Machine-learning estimates, not calculations

Calculations on spinel-type MgAl2O4 (001) with a Pt (001) overlayer with estimated r²SCAN+rVV10 (remark: this method failed a lab check: a work of adhesion's change between two substrates) yield a work of separation W_sep of 1.13 J/m².
Calculations on rhombohedral Ti2O3 (0001) on top of trigonal V6C5 (0001) with estimated r²SCAN+rVV10 yield a work of separation W_sep of 3.25 J/m².
With estimated r²SCAN+rVV10, we obtain for β′-NbRu (101) on top of rhombohedral KLaTe2 (0001) (remark: this method failed a lab check: work of separation) a work of separation W_sep of 0.35 J/m².
Calculations on Cmcm YGe(010) on R-3m RbPrSe2(0001) with estimated r²SCAN+rVV10 (remark: this method failed a lab check: work of separation) yield a work of separation W_sep of 0.42 J/m².
Calculations on cubic CoAl (110) on top of hexagonal BaAg5 (0001) with estimated r²SCAN+rVV10 yield a work of separation W_sep of 2.38 J/m².
With estimated r²SCAN+rVV10, we obtain for Fm-3m PtSn2(110) on P42/mnm TiO2(110) (remark: this method failed a lab check: work of separation) a work of separation W_sep of 0.56 J/m².
With estimated r²SCAN+rVV10, we obtain for hexagonal Pt2B (10-10) on top of rhombohedral InF3 (0001) (remark: this method failed a lab check: work of separation) a work of separation W_sep of 0.94 J/m².
Calculations on orthorhombic SrSn (001) on top of tetragonal MoSi2 (001) with estimated r²SCAN+rVV10 yield a work of separation W_sep of 1.48 J/m².
Calculations on P-3m1 BaMg2As2(0001) on R-3m NaYS2(0001) with estimated r²SCAN+rVV10 yield a work of separation W_sep of 0.47 J/m².
Calculations on antifluorite Na2O (111) on top of trigonal La2O2S (01-11) with estimated r²SCAN+rVV10 yield a work of separation W_sep of 0.44 J/m².
Calculations on tetragonal TaP (101) on top of orthorhombic LaInO3 (001) with estimated r²SCAN+rVV10 (remark: this method failed a lab check: work of separation) yield a work of separation W_sep of 2.56 J/m².
With estimated r²SCAN+rVV10, we obtain for Pnma TiSi(110) on Pm-3n V3Sn(100) a work of separation W_sep of 4.04 J/m².
With estimated r²SCAN+rVV10, we obtain for P63/mmc Tm(0001) on R-3m Ge4As2Te7(0001) (remark: this method failed a lab check: work of separation) a work of separation W_sep of 2.15 J/m².
Calculations on tetragonal TiGa3 (101) on top of wurtz-stannite Cu2HgSiS4 (010) with estimated r²SCAN+rVV10 (remark: this method failed a lab check: work of separation) yield a work of separation W_sep of 1.1 J/m².
Calculations on tetragonal FePt (101) on top of fcc Au (110) with estimated r²SCAN+rVV10 yield a work of separation W_sep of 2.59 J/m².
Calculations on B2 YAg (100) on top of γ′-Cu3Al (100) with estimated r²SCAN+rVV10 yield a work of separation W_sep of 2.76 J/m².
Calculations on P21/m ZrTe3(001) on I41/a BaMoO4(001) with estimated r²SCAN+rVV10 (remark: this method failed a lab check: work of separation) yield a work of separation W_sep of 0.29 J/m².
Calculations on trigonal boria-type B2O3 (01−11) with a Nb (110) overlayer with estimated r²SCAN+rVV10 (remark: this method failed a lab check: a work of adhesion's change between two substrates) yield a work of separation W_sep of 0.98 J/m².
Calculations on C15 NdMg2 (100) on top of trigonal MgCl2 (0001) with estimated r²SCAN+rVV10 (remark: this method failed a lab check: work of separation) yield a work of separation W_sep of 0.27 J/m².
With estimated r²SCAN+rVV10, we obtain for cubic HfRu (110) on top of fcc Co (110) a work of separation W_sep of 3.87 J/m².
Calculations on NaCl-type ThGe (100) on top of cubic YZn (100) with estimated r²SCAN+rVV10 yield a work of separation W_sep of 2.05 J/m².
Calculations on R-3m Ba3Nb2O8(0001) on R-3m Ba3V2O8(0001) with estimated r²SCAN+rVV10 yield a work of separation W_sep of 1.48 J/m².
Calculations on C49 ZrSi2 (010) on top of cubic YH2 (111) with estimated r²SCAN+rVV10 yield a work of separation W_sep of 2.42 J/m².
With estimated r²SCAN+rVV10, we obtain for delafossite PtCoO2 (0001) on top of α-Pa (110) a work of separation W_sep of 7.15 J/m².
With estimated r²SCAN+rVV10, we obtain for tetragonal SrWO4 (112) on top of orthorhombic MoO3 (100) a work of separation W_sep of 0.4 J/m².
Calculations on tetragonal TiAl3 (101) on top of cubic GaSb (110) with estimated r²SCAN+rVV10 (remark: this method failed a lab check: work of separation) yield a work of separation W_sep of 2.01 J/m².
With estimated r²SCAN+rVV10, we obtain for hexagonal Ti (10-11) on top of α-Ga (111) a work of separation W_sep of 3.51 J/m².
Calculations on fcc Al (100) on top of orthorhombic LaAsTe (001) with estimated r²SCAN+rVV10 (remark: this method failed a lab check: work of separation) yield a work of separation W_sep of 0.89 J/m².
With estimated r²SCAN+rVV10, we obtain for trigonal CaCd2As2 (0001) on top of cubic Li3Sb (111) a work of separation W_sep of 1.18 J/m².
With estimated r²SCAN+rVV10, we obtain for tetragonal CuAl2 (101) on top of cubic Ge (100) (remark: this method failed a lab check: work of separation) a work of separation W_sep of 1.73 J/m².
With estimated r²SCAN+rVV10, we obtain for P-6m2 TaN(10-11) on P-3m1 MgBr2(0001) (remark: this method failed a lab check: work of separation) a work of separation W_sep of 0.45 J/m².
Calculations on orthorhombic CaTi2O4 (001) on top of tetragonal Ca2ZnN2 (001) with estimated r²SCAN+rVV10 (remark: this method failed a lab check: work of separation) yield a work of separation W_sep of 1.28 J/m².